Surrogate-model predictions

- diamond, In_C-Cl_i pair: ML-estimated HSE06 pair binding energy at total charge +2 1.32 eV
- 3C-SiC, W substituting Si and migrating via a Si vacancy in charge state -2: estimated r2SCAN energy barrier for diffusion (excluding formation) 4.01 eV
- monoclinic HfO2, aluminum at a hafnium site next to sodium on the hafnium site: ML-predicted HSE06 complex binding energy for total charge -1 1.35 eV
- BeO, interstitial Ta atoms [+3], wurtzite: ML-r2SCAN energy barrier for diffusion (excluding formation) 2.28 eV
- wurtzite ZnO, nearest-neighbour configuration of Si occupying one Zn site and a single Be atom replacing Zn: ML-HSE06 binding energy when E_F lies at mid-gap 0.03 eV
- garnet Y3Al5O12, interstitial Ta atom in charge state +1: surrogate r2SCAN long-range migration barrier 1.34 eV
- baddeleyite (ZrO2), Be atom occupying a Zr site paired with Si in place of one Zr atom: surrogate HSE06 (remark: shallow levels aren't counted) transition level above valence band (-2/-3) 5.11 eV
- crystalline InGaZnO4, with Ga and Zn ordered in rows, indium vacancy beside substitutional scandium on the indium sublattice: estimated HSE06 binding energy for all-neutral constituents 0.13 eV
- quartz-type GeO2, Mg_Ge-N_O complex: surrogate HSE06 (remark: shallow levels aren't counted) -2/-3 charge-state transition energy above the VBM 5.42 eV
- fluorite CeO2, K-on-Ce substitution directly beside Sc substituting for Ce: ML-estimated HSE06 (remark: shallow levels aren't counted) ε(-2/-4) − E_V 1.61 eV
- α-Al2O3, Ga_O substitutional defect in the first coordination shell of a single Li interstitial: ML-HSE06 (remark: shallow levels aren't counted) transition level above valence band (+6/+4) 1.3 eV
- rutile SnO2, Li occupying one Sn site next to substitutional Be on the Sn site: estimated HSE06 (remark: shallow levels aren't counted) -3/-4 level below the conduction band minimum 0.22 eV
- CdTe (F-43m), Ca migration by the interstitial mechanism, zinc-blende, charge +2: surrogate HSE06 kinetic barrier to long-range diffusion 0.94 eV
- hexagonal La2O3, Br replacing an O atom paired with interstitial Be: ML-estimated HSE06 (remark: shallow levels aren't counted) energy of the +3/+1 transition below the conduction band bottom 1.52 eV
- silicon, vacancy-mediated Be_Si (V_Si partner) in the -1 charge state: ML-r2SCAN activation energy for migration 1.73 eV
- α-quartz SiO2, Se occupying one O site next to the K_i defect: estimated HSE06 (remark: shallow levels aren't counted) ε(+1/-1) referenced to the valence band edge 6.15 eV
- β-Si3N4, nearest-neighbour configuration of a single C atom replacing N and C on the Si sublattice: ML-estimated HSE06 neutral-state association energy 1.45 eV
- hafnon, HfSiO4, Fe on Hf's site next to interstitial Cu: ML-predicted HSE06 binding energy (positive if they attract) (between neutral defects) 6.06 eV
- wurtzite GaN (P63mc), Ge substituting for Ga and P on the Ga sublattice side by side: ML-HSE06 (remark: shallow levels aren't counted) +3/+1 charge-state transition energy above the VBM 2.41 eV
- wurtzite AlN, Ga on the N site paired with Ti on the Al site: surrogate HSE06 (remark: shallow levels aren't counted) ε(+2/+1) referenced to the valence band edge 1.56 eV
- zinc-blende InP, Ti-on-In substitution with a single Cu interstitial as its nearest neighbour: estimated HSE06 binding energy when E_F lies at mid-gap -0.19 eV
- HfZrO4 (Pc), Li_i-Zr_i pair, an ordered alloy: estimated HSE06 (remark: shallow levels aren't counted) thermodynamic charge transition level (0/-1) from the valence band 4.88 eV
- cubic Y2O3 (Ia-3), Sr_Y substitution paired with tellurium replacing an oxygen atom: ML-estimated HSE06 binding energy (positive if they attract) (Sr_Y(0) + Te_O(+4) → Sr_Y–Te_O(+4)) 1.53 eV
- zinc-blende GaSb, O replacing a Sb atom beside Be in place of one Ga atom: estimated HSE06 energy released by the reaction Be_Ga(-1) + O_Sb(-1) → Be_Ga–O_Sb(-2) 0.12 eV